These calculated values have been blurred a little, so none is exact

| compound | space group | case | method | remark | result |
|---|---|---|---|---|---|
| baddeleyite-type HfO2 | - | Nb_Hf-N_i pair | approximate HSE06 | Nb_Hf–N_i(-2) can rearrange into a lower defect; Nb_Hf–N_i can rearrange into a lower defect; N_i(-3) can rearrange into a lower defect; the host may rearrange around N_i(-3); N_i can rearrange into a lower defect | reaction energy gain for Nb_Hf(+1) + N_i(-3) → Nb_Hf–N_i(-2) 1.42 eV |
| HfZrO4 | Pc | complex of carbon replacing an oxygen atom and yttrium at a zirconium site, an ordered alloy | approximate HSE06 | - | binding energy when E_F lies at the conduction band's bottom -0.86 eV |
| 3C-SiC | F-43m | Al on the Si sublattice and the N_C substitutional defect on neighbouring sites | approximate HSE06 | Al_Si(0) may not be converged | neutral-state association energy 2.91 eV |
| germanium | - | nearest-neighbor pair of Ga in place of one Ge atom and As at a Ge site | approximate HSE06 | - | neutral complex dissociation energy 1.31 eV |
| zinc-blende GaAs | - | O on the As sublattice paired with the Si-on-Ga substitution at nearest-neighbour distance | approximate HSE06 | - | charge-neutral pair binding energy 1.56 eV |
| hexagonal La2O3 | P-3m1 | substitutional N on the O sublattice next to an Y atom occupying a La site | approximate HSE06 | the host may rearrange around N_O–Y_La(+2); the host may rearrange around N_O(+2) | pair binding energy (N_O(+2) + Y_La(0) → N_O–Y_La(+2)) 0.27 eV |
| wurtzite ZnO | - | complex of substitutional Ag on the Zn sublattice and a Cl atom occupying an O site | approximate HSE06 | - | binding energy (positive if they attract) (between neutral defects) 2.46 eV |
| α-quartz SiO2 | - | B on Si's site next to C on Si's site | approximate HSE06 | - | E_B (neutral) 0.94 eV |
| β-Si3N4 | - | C on N's site next to interstitial H | approximate HSE06 | - | pair binding energy at total charge +2 -0.68 eV |
| antiferrodistortive SrTiO3 | - | nearest-neighbor pair of a titanium vacancy and a lanthanum atom occupying a strontium site | approximate HSE06 | sensitive to the host's soft mode; the perfect host can distort, which the reference lacks; La_Sr–v_Ti can rearrange into a lower defect; v_Ti can rearrange into a lower defect | binding energy for E_F pinned at mid-gap -0.34 eV |
| wurtzite GaN | - | complex of a Mg_Ga substitution and Mn in place of one Ga atom | approximate HSE06 | - | binding energy for E_F pinned at the conduction band's bottom -0.76 eV |
| 2H-WS2 | - | complex of Ta on the W sublattice and one C atom in place of a host S atom at nearest-neighbour separation | approximate HSE06 | - | binding energy (positive if they attract) (between neutral defects) -0.37 eV |